Estimates from a network trained on simulations

With ML-DFT-r2SCAN, we obtain for Rh₄Al₉Sr₂ (Fmm2) a ν of 0.282.
Calculations on calcium perchlorate (Ca(ClO₄)₂) (P2₁/c) with ML-DFT-r2SCAN yield a ν of 0.265.
With ML-DFT-r2SCAN, we obtain for BiAuPdY (F-43m) a ν of 0.423.
With ML-DFT-r2SCAN, we obtain for Sr2AuCdZn2 (Fmmm) a ν of 0.349.
With ML-DFT-r2SCAN, we obtain for MnZnP (P-6m2) a ν of 0.251.
Calculations on TbMg21Mn14Al3 (Imm2) with ML-DFT-r2SCAN yield a ν of 0.206.
Calculations on Ca2Al9Ga4Rh9 (P-31m) with ML-DFT-r2SCAN yield a ν of 0.310.
Calculations on Au₂Rh₃Al₃La₂Ba₇ (C2/m) with ML-DFT-r2SCAN yield a ν of 0.322.